ML estimates for real and hypothetical materials (not first-principles results)

Crystal & Space group & System & Functional & Remark & Result \\
\hline
1L PbI2 contacted by Pb(111) & - & - & ML-r2SCAN+rVV10 & - & work per unit area to rigidly separate the interface 0.25 J/m2 \\
1L HfS2 contacted by Sb(01-12) & - & - & ML-r2SCAN+rVV10 with HSE06 band edges & this method failed a lab check & Schottky barrier height for electrons 0.25 eV \\
LiGaS2 & Pca21 & S vacancy, in the growth that favours it most & ML-r2SCAN+rVV10 with HSE06 band edges & further charges may be stable & midgap formation energy 1.69 eV \\
junction between Bi0.5La0.5ScO3 and BiIn0.25Ga0.75O3 on NdScO3(001) & - & - & an ML model of a dielectric-dependent hybrid + spin-orbit coupling & this method failed a lab check & band offset CBM(second layer) − CBM(first layer) -0.47 eV \\
uranium titanium sulfide (U2TiS5) & Pnma & - & ML-r2SCAN & - & plasma frequency ωp 0.37 eV \\
Be7Sn8GeAs16 & I-4 & Ge migration by the interstitial mechanism, path: the easiest & ML-r2SCAN on a learned potential's paths & - & barrier height for migration 0.71 eV \\
MgSi(AsO4)2 & C2/m & (112) surface, from the bulk band edges & ML-HSE06 & - & VBM depth below vacuum 9.48 eV \\
intermetallic Sr4AgGa & P21/m & - & ML-r2SCAN & - & plasma frequency ωp 1.90 eV \\
intermetallic La2GaRh3 (21-30) surface & P-6m2 & - & ML-RPBE & - & N adsorption energy (RPBE) -0.56 eV \\
a-S0.49In0.24As0.2Bi0.07 & - & - & ML-r2SCAN with HSE06's shift & a learned potential made the glass; this method failed a lab check & predicted Tauc gap 1.38 eV \\
AgInSeTe & P1 & P on In's site & an ML model of the study of a defect (r2SCAN+rVV10, against HSE06's band edges, with one trapped carrier's self-interaction removed) & further charges may be stable & formation energy of the defect with the Fermi level at mid-gap, under growth conditions that favour it 1.43 eV \\
RbC6HO4S2·2H2O & P21/c & - & ML-r2SCAN+rVV10 & - & hole effective mass 6.3 m_0 \\
SrCuScSe3 & P21/m & Nd on Sr's site & ML-r2SCAN with HSE06 band edges & further charges may be stable; 4f levels left out & ε(0/+1) − Ev 1.27 eV \\
amorphous hafnium aluminum oxynitride (Hf0.91Al0.09O0.801N0.769) & - & - & ML-r2SCAN & a learned potential made the glass & static relative permittivity 23.8 \\
bilayer ThTeS & - & - & ML-r2SCAN+rVV10 & this method failed a lab check & W_sep 0.308 J/m2 \\
a-Mg0.62Lu0.24Si0.14O1.26 & - & - & ML-r2SCAN+rVV10 & a learned potential made the glass & tensile modulus 118 GPa \\